hexagonal InGaO3(11-20)/orthorhombic SiSe2(100) by ML-r²SCAN+rVV10 with HSE06 band edges -> valence band step from SiSe2 to InGaO3 -0.37 eV
CaPbCdHfO6 (P-1) by ML-r2SCAN -> electronic contribution to the dielectric constant from r2SCAN 4.79
Ge2O3·5H2O (C2, monoclinic) by ML-r²SCAN+U+rVV10 -> ΔH_f -1.17 eV per atom
ScGa2 on top of Si(111) by ML-r²SCAN with HSE06 band edges (remark: this method failed a lab check) -> barrier height Φ_Bn 0.24 eV